# Machine-learning estimates for real and hypothetical materials

Task: estimate the ML model of a learned potential result for Ta-Si-Sr-O glass (cation ratio Ta:Si:Sr = 53:37:10).
Answer: dens. 5.13 g cm⁻³

Q: What does an ML model of a learned potential give for Al-La-Si-O glass (cation ratio Al:La:Si = 47:40:13)?
A: The dens. is 4.42 g cm⁻³.

Task: estimate the ML model of a learned potential result for amorphous Si23Ga8Cd43Se26.
Answer: dens. 4.54 g cm⁻³

Q: What does an ML model of a learned potential give for Te-Se-As-Si glass (20 at.% Se, 20 at.% As and 8 at.% Si, balance Te)?
A: The dens. is 4.89 g cm⁻³.